# Approximate values from a learned model (not calculations)

* In0.4375Ga0.5625As0.1875P0.8125/In0.6875Ga0.3125P on GaAs(001): ML-HSE06 + SOC (remark: this method failed a lab check) electron barrier from In₀.₄₃₇₅Ga₀.₅₆₂₅As₀.₁₈₇₅P₀.₈₁₂₅ into In₀.₆₈₇₅Ga₀.₃₁₂₅P -0.12 eV
* AlAsSb (93.75% Sb)/AlAs heterojunction, strained to GaAs (001): ML-HSE06 + SOC (remark: this method failed a lab check) electron barrier from AlAs₀.₀₆₂₅Sb₀.₉₃₇₅ into AlAs 0.14 eV
* AlAsP (18.75% P)/In₀.₀₆₂₅Al₀.₀₆₂₅Ga₀.₈₇₅As heterojunction, strained to GaAs (001): ML-HSE06 + SOC (remark: this method failed a lab check) electron barrier from AlAs₀.₈₁₂₅P₀.₁₈₇₅ into In₀.₀₆₂₅Al₀.₀₆₂₅Ga₀.₈₇₅As -0.04 eV
* Al0.5625Ga0.4375As0.125P0.875/GaAs on GaP(110): ML-HSE06 + SOC (remark: this method failed a lab check) electron barrier from Al₀.₅₆₂₅Ga₀.₄₃₇₅As₀.₁₂₅P₀.₈₇₅ into GaAs 0.12 eV
* GaSb/Hg₀.₁₈₇₅Zn₀.₈₁₂₅Se₀.₈₇₅Te₀.₁₂₅ heterojunction, strained to CdTe (110): ML-HSE06 + SOC (remark: this method failed a lab check) electron barrier from GaSb into Hg₀.₁₈₇₅Zn₀.₈₁₂₅Se₀.₈₇₅Te₀.₁₂₅ -0.47 eV
* In0.125Al0.625Ga0.25As/Zn0.0625Mg0.9375Se on GaAs(001): ML-HSE06 + SOC (remark: this method failed a lab check) electron barrier from In₀.₁₂₅Al₀.₆₂₅Ga₀.₂₅As into Zn₀.₀₆₂₅Mg₀.₉₃₇₅Se -0.08 eV
* InGaAs (62.5% In)/InAsP (93.75% P) heterojunction, strained to GaSb (001): ML-HSE06 + SOC (remark: this method failed a lab check) electron barrier from In₀.₆₂₅Ga₀.₃₇₅As into InAs₀.₀₆₂₅P₀.₉₃₇₅ 0.42 eV
* AlAs₀.₃₁₂₅P₀.₅Sb₀.₁₈₇₅/InGaP (56.25% In) heterojunction, strained to InAs (001): ML-HSE06 + SOC (remark: this method failed a lab check) electron barrier from AlAs₀.₃₁₂₅P₀.₅Sb₀.₁₈₇₅ into In₀.₅₆₂₅Ga₀.₄₃₇₅P -0.08 eV
* Si/Si0.78125Ge0.21875 on GaAs(001): ML-HSE06 + SOC (remark: this method failed a lab check) electron barrier from Si into Si₀.₇₈₁₂₅Ge₀.₂₁₈₇₅ 0.17 eV
* In0.75Ga0.25P/Al0.5625Ga0.4375As0.4375Sb0.5625 on InP(001): ML-HSE06 + SOC (remark: this method failed a lab check) electron barrier from In₀.₇₅Ga₀.₂₅P into Al₀.₅₆₂₅Ga₀.₄₃₇₅As₀.₄₃₇₅Sb₀.₅₆₂₅ 0.69 eV
* Ge/SiGe (15.625% Ge) heterojunction, strained to Si (110): ML-HSE06 + SOC (remark: this method failed a lab check) electron barrier from Ge into Si₀.₈₄₃₇₅Ge₀.₁₅₆₂₅ -0.10 eV
* GaAsSb (25% Sb)/AlPSb (37.5% Sb) heterojunction, strained to InP (001): ML-HSE06 + SOC (remark: this method failed a lab check) electron barrier from GaAs₀.₇₅Sb₀.₂₅ into AlP₀.₆₂₅Sb₀.₃₇₅ 0.21 eV